ML-r2SCAN+U predicts that the (001) face of triclinic AgMnAsO4 (space group P-1, No. 2) (from the bulk band edges) has an E_vac − E_VBM of 6.20 eV.
ML-HSE06 gives the (001) face of triclinic Be3PH6CBr3Cl4 (space group P-1, No. 2) (from the bulk band edges) an E_vac − E_VBM of 7.79 eV.
ML-HSE06 gives the (11-1) face of monoclinic AuVO4 (space group C2/c, No. 15) (from the bulk band edges) an E_vac − E_VBM of 8.56 eV.
ML-r2SCAN+rVV10 predicts that the (001) surface of C14H11NO4S (space group P-1) (from the bulk band edges) has an E_vac − E_VBM of 5.60 eV.
ML-HSE06 gives the (221) face of orthorhombic Cd2Nb2O7 (space group Cmc21, No. 36) (from the bulk band edges) an E_vac − E_VBM of 8.00 eV.
ML-HSE06 gives the (0001) face of rhombohedral YTa3Co2O12 (space group R-3m, No. 166) (from the bulk band edges) an E_vac − E_VBM of 8.06 eV.
ML-r2SCAN predicts that the (102) face of tetragonal NaZn2AlS4 (space group I-42m, No. 121) (from the bulk band edges) has an E_vac − E_VBM of 6.19 eV.
ML-r2SCAN predicts that the (0001) surface of BaAlBO4 (space group R3) (from the bulk band edges) has an E_vac − E_VBM of 4.69 eV.
ML-HSE06 predicts that the (010) surface of AgAlO2 (space group Pna21) (from the bulk band edges) has an E_vac − E_VBM of 7.24 eV.
ML-HSE06 predicts that the (11-1) face of monoclinic NbS4 (space group C2/c, No. 15) (from the bulk band edges) has an E_vac − E_VBM of 5.12 eV.
ML-r2SCAN gives the (100) face of monoclinic K5SbO5 (space group C2, No. 5) (from the bulk band edges) an E_vac − E_VBM of 2.46 eV.
ML-r2SCAN+rVV10 predicts that the (112) face of tetragonal MgGeAs2 (space group I-42d, No. 122) (from the bulk band edges) has an E_vac − E_VBM of 5.16 eV.
ML-r2SCAN gives the (210) surface of HgFe2O4 (space group Fd-3m) (from the bulk band edges) an E_vac − E_VBM of 5.79 eV.
ML-r2SCAN gives the (10-11) face of rhombohedral KLuSe2 (space group R-3m, No. 166) (from the bulk band edges) an E_vac − E_VBM of 4.48 eV.
ML-r2SCAN gives the (010) surface of Sb2O3 (space group Pccn) (from the bulk band edges) an E_vac − E_VBM of 5.68 eV.
ML-HSE06 predicts that the (20-1) surface of Rb2CdO2 (space group C2/m) (from the bulk band edges) has an E_vac − E_VBM of 3.46 eV.
ML-HSE06 predicts that the (2-1-13) surface of Mg2Hf7O16 (space group R-3) (from the bulk band edges) has an E_vac − E_VBM of 7.86 eV.
ML-r2SCAN predicts that the (11-23) surface of Ca6CrN5 (space group P63/mcm) (from the bulk band edges) has an E_vac − E_VBM of 2.41 eV.
ML-r2SCAN predicts that the (100) surface of BaVCd12Pb2BrO19 (space group Pmm2) (from the bulk band edges) has an E_vac − E_VBM of 5.70 eV.
ML-HSE06 predicts that the (10-10) surface of LaYGa2O6 (space group P31m) (from the bulk band edges) has an E_vac − E_VBM of 6.59 eV.
ML-r2SCAN gives the (10-10) surface of InP (space group P63mc) (from the bulk band edges) an E_vac − E_VBM of 5.33 eV.
ML-HSE06 gives the (010) face of triclinic Ca6Mg5Cd9Ga10O40 (space group P1, No. 1) (from the bulk band edges) an E_vac − E_VBM of 6.60 eV.
ML-HSE06 predicts that the (11-20) face of rhombohedral Fr3Ga2(NH2)9 (space group R-3c, No. 167) (from the bulk band edges) has an E_vac − E_VBM of 4.63 eV.
ML-r2SCAN+U gives the (001) surface of Ge2VSbO6 (space group P21/c) (from the bulk band edges) an E_vac − E_VBM of 5.39 eV.